# Values estimated by a neural network for real and hypothetical materials (not calculations)

- Y2RhSi3 (space group Fmmm): ML-r2SCAN bulk resistivity × electron mean free path 38.2 ×10⁻¹⁶ Ω m²
- LaTaS4 (space group I41/amd): ML-r2SCAN+rVV10 shifted to the HSE06 gap 589 nm birefringence 0.212
- NiZnY (space group #189): ML-r2SCAN shear wave velocity 2.14 km/s
- Ga<sub>2</sub>SrO<sub>4</sub> (space group #40): ML-r2SCAN hole DOS effective mass 5.7 m0
- GaBe<sub>2</sub>Ru<sub>2</sub> (space group #139): ML-r2SCAN v<sub>l</sub> 6.35 km/s
- Zn<sub>2</sub>PtSn<sub>2</sub> (space group #65): ML-r2SCAN density of states at the Fermi level with spin-orbit coupling 0.344 per eV per atom
- Li<sub>2</sub>Te<sub>2</sub>O<sub>5</sub> (space group #60): ML-r2SCAN bandgap calculated with spin–orbit coupling (SOC) 3.20 eV
- Sc<sub>2</sub>O<sub>6</sub>Te (space group #142): ML-r2SCAN total intensity of the IR-active modes 8023 km/mol